Learned estimates of DFT results for real and hypothetical materials (not simulated directly).

With ML-r²SCAN, we obtain for orthorhombic Y₁₀InPb (space group Cmmm) a 33 component of the elastic stiffness tensor in Voigt notation of 75 GPa.
With ML-r²SCAN+U, we obtain for rhombohedral MnTh₆O₁₃ (space group R-3) a 33 component of the elastic stiffness tensor in Voigt notation of 246 GPa.